Estimates for ideal, clean interfaces

I41/amd TiO2(101) on Fm-3m Cs2ZrCl6(110) by estimated r²SCAN+rVV10 → W_sep 0.34 J m⁻²
cubic Mo(110) on top of orthorhombic RuB2(110) by estimated r²SCAN+rVV10 → W_sep 5.03 J m⁻²
hexagonal Cr2AlC(10-10) on top of rhombohedral RbLuO2(10-14) by estimated r²SCAN+rVV10 (remark: this method failed a lab check: work of separation) → W_sep 0.73 J m⁻²
Rh(111) on Mg-terminated MgB2(0001) (aluminium diboride structure) by estimated r²SCAN+rVV10 (remark: this method has passed no lab check, and failed one on pairs that react) → W_sep 3.88 J m⁻²
cubic Cu(100) on top of orthorhombic SrCaGe(101) by estimated r²SCAN+rVV10 (remark: this method failed a lab check: work of separation) → W_sep 1.84 J m⁻²
tetragonal IrO2(100) on top of cubic CaF2(110) by estimated r²SCAN+rVV10 (remark: this method failed a lab check: work of separation) → W_sep 1.02 J m⁻²
Sc(0001) on CaF2(111) (fluorite structure) by estimated r²SCAN+rVV10 (remark: this method failed a lab check: a work of adhesion's change between two substrates) → W_sep 0.75 J m⁻²
Fm-3m KBr(100) on Pbcm TlF(100) by estimated r²SCAN+rVV10 → W_sep 0.22 J m⁻²
monoclinic NdSe2(10-2) on top of hexagonal SrAs(10-10) by estimated r²SCAN+rVV10 → W_sep 1.22 J m⁻²
cubic PdCu3(111) on top of hexagonal Tc(10-10) by estimated r²SCAN+rVV10 → W_sep 4.07 J m⁻²
rhombohedral Bi2Se3(0001) on top of tetragonal Cu2CdGeTe4(110) by estimated r²SCAN+rVV10 → W_sep 0.29 J m⁻²
P-3m1 Sc2C(0001) on Cmcm ScSi(010) by estimated r²SCAN+rVV10 → W_sep 1.9 J m⁻²
Im-3m Li(111) on F-43m BeS(110) by estimated r²SCAN+rVV10 (remark: this method failed a lab check: work of separation) → W_sep 0.58 J m⁻²
hexagonal Ti3Se4(10-10) on top of tetragonal Y2BiO2(101) by estimated r²SCAN+rVV10 → W_sep 1.32 J m⁻²
Fd-3m LaNi2(111) on Fd-3m Ge(111) by estimated r²SCAN+rVV10 (remark: this method failed a lab check: work of separation) → W_sep 2.15 J m⁻²
Pm-3m YbPd(111) on R3m MoS2(0001) by estimated r²SCAN+rVV10 (remark: this method failed a lab check: work of separation) → W_sep 1.26 J m⁻²
orthorhombic Ti2Se(110) on top of orthorhombic NbB(010) by estimated r²SCAN+rVV10 → W_sep 4.64 J m⁻²
C2/m AlNbO4(001) on P63mc InN(11-20) by estimated r²SCAN+rVV10 → W_sep 0.97 J m⁻²
cubic NbC(100) on top of hexagonal BaAgSb(0001) by estimated r²SCAN+rVV10 (remark: this method failed a lab check: work of separation) → W_sep 0.53 J m⁻²
W(111) (Im-3m) on top of trigonal Pr2O2Se(0001) by estimated r²SCAN+rVV10 (remark: this method failed a lab check: work of separation) → W_sep 2.08 J m⁻²
cubic Nb3Pt(100) on top of cubic YAg(110) by estimated r²SCAN+rVV10 → W_sep 3.47 J m⁻²
orthorhombic Nb2B3(010) on top of trigonal MgCl2(0001) by estimated r²SCAN+rVV10 (remark: this method failed a lab check: work of separation) → W_sep 0.43 J m⁻²
tetragonal SrWO4(112) on top of tetragonal CaWO4(001) by estimated r²SCAN+rVV10 → W_sep 0.92 J m⁻²
cubic CoAl(110) on top of rhombohedral Al4C3(0001) by estimated r²SCAN+rVV10 (remark: this method failed a lab check: work of separation) → W_sep 1.56 J m⁻²
Fm-3m ThP(100) on P4/nmm Ta2Se(001) by estimated r²SCAN+rVV10 → W_sep 0.69 J m⁻²
cubic LaMg(110) on top of trigonal PtTe2(0001) by estimated r²SCAN+rVV10 → W_sep 1.59 J m⁻²
trigonal Ta2C(0001) on top of monoclinic Nb6C5(11-1) by estimated r²SCAN+rVV10 → W_sep 4.3 J m⁻²
Im-3m K(110) on P63/m Nb3Te4(10-10) by estimated r²SCAN+rVV10 → W_sep 0.79 J m⁻²
tetragonal Cr5B3(101) on top of tetragonal FePt(001) by estimated r²SCAN+rVV10 → W_sep 5.75 J m⁻²
cubic YbIn(110) on top of rhombohedral Al6Ge5(10-11) by estimated r²SCAN+rVV10 (remark: this method failed a lab check: work of separation) → W_sep 1.86 J m⁻²
cubic SrS(100) on top of cubic BaZrO3(100) by estimated r²SCAN+rVV10 → W_sep 1.69 J m⁻²
W(100) (Im-3m) on top of orthorhombic WTe2(001) by estimated r²SCAN+rVV10 → W_sep 1.92 J m⁻²